According to ML-r2SCAN, YMnGe (P4/nmm) has an elastic stiffness constant C12 of 43 GPa.
At the ML-r2SCAN level, Pu9Zr5IrPd6 (P3) shows an elastic stiffness constant C12 of 65 GPa.
At the ML-r2SCAN+rVV10 level, titanium(IV) telluride (C2/m) shows an elastic stiffness constant C12 of 19 GPa.
According to ML-r2SCAN+U, ZnScO(LaO3) (Pmc21) has an elastic stiffness constant C12 of 109 GPa.
At the ML-r2SCAN level, ordered Ba0.5Ca0.5RhIn2 (Amm2) shows an elastic stiffness constant C12 of 64 GPa.
According to ML-r2SCAN, CaRh2Mg (P63/mmc) has an elastic stiffness constant C12 of 84 GPa.
According to ML-r2SCAN, Np8Mn13Al6Si5 (Pmm2) has an elastic stiffness constant C12 of 31 GPa.
At the ML-r2SCAN level, YNp3Ga12Fe5 (P63/m) shows an elastic stiffness constant C12 of 50 GPa.